1. MgAu(111)/W₅Si₃(101) stack: ML-r²SCAN+rVV10 contact potential -0.52 eV
2. Pd₃Ir₂Fe₇ (space group Im3̄m, cubic): ML-r2SCAN net magnetic moment 2.034 μB/atom
3. GaRh₂Ag₂Mg₄ (space group P1̄, triclinic): ML-r2SCAN absorption of a small sphere in water (400 to 700 nm) 21.1 μm²/μm³
4. MoPdSrO₆ (space group P312, trigonal): ML-r2SCAN predicted gap slope with log volume -0.50 eV
5. PtNiPdO₄ (space group Imma, orthorhombic): ML-r²SCAN+U gap slope with pressure 3 meV/GPa
6. Al₃Pt₂Y₂ (space group C2/m, monoclinic): ML-r2SCAN interband ε2 (0.75 eV) 44.5
7. C₁₃H₁₇NOS (space group P1̄, triclinic): ML-r²SCAN+rVV10 distance to the next valence band 0.074 eV
8. ordered InSb₃Te₀.₅Se₁.₅C₂ (space group P4mm, tetragonal): ML-r2SCAN Young's modulus 61 GPa
9. Al₃Na₄Ge₃O₁₂Br sodalite: ML-r2SCAN largest clamped film e31f 0.245 C/m²
10. ZnTlLiSe₂ (space group P3m1, trigonal): ML-r2SCAN hole density of states mass 1.21 m_e
11. Ag₆Ga₇Zn₂Hf₄ (space group P4₃32, cubic): ML-r2SCAN permittivity at 633 nm (ε1) -0.1
12. TcGaTlCl₆ (space group P3̄1c, trigonal): ML-r²SCAN+U shifted to the HSE06 gap birefringence at 589 nm 0.027
13. HfSiO₄(101)/trigonal Pr₂O₃(0001) stack: ML-r²SCAN+rVV10 shortest distance across 2.02 Å
14. Ni₁₂ErC₆ (space group R3̄m, rhombohedral): ML-r2SCAN (remark: 4f moments left out) log moment slope with log volume 4.36
15. scandium fluoride (ScF₃) (space group Cmcm, orthorhombic), calculated at 300 K: ML-r2SCAN median lifetime (heat carriers) 1.85 ps
16. Sn₃Ca₂O₈ (space group P4/nmm, tetragonal), calculated at 300 K: ML-r2SCAN frequency below which heat is carried (90%) 173 cm-1